Surrogate-model predictions

Calculations on Ca₂FeGe₄Mn₃ [P6/mmm, #191] with ML-DFT-r2SCAN yield a plasma frequency of 2.15 eV. Calculations on amorphous Ge29In21Se34Te16 with ML-r2SCAN+rVV10 (remark: a learned potential made the glass) yield a density of 5.42 g cm⁻³. With ML-DFT-r2SCAN, we obtain for Zn5I2O12 [Cm] a m_h* of 3.5 m_0. Calculations on BaCe₂Ir₂S₈ [Cc, #9] with ML-r2SCAN+rVV10 yield a predicted band gap of 0.53 eV. With ML-r2SCAN with hybrid band edges, we obtain for the Sr₀.₆Si₀.₄O₁.₀₂N₀.₂₅/GaN heterojunction (remark: a learned potential made the glass; this method failed a lab check) an electron tunneling barrier of 1.79 eV. With ML-DFT-r2SCAN, we obtain for the (1 0 0) surface of Nb₈RhTi₂ [C2/m, #12] an E_ads(H) from r2SCAN of -1.12 eV. Calculations on the (-113) surface of C15H14Cl2 [P-1] with ML-r2SCAN+rVV10 yield an ionization energy of 5.48 eV. Calculations on a-Si–Ba–Ca–O (24.8 at.% Si, 6.8 at.% Ba, 6 at.% Ca and 62.4 at.% O) with ML-r2SCAN+rVV10 (remark: a learned potential made the glass) yield a density of 3.19 g cm⁻³.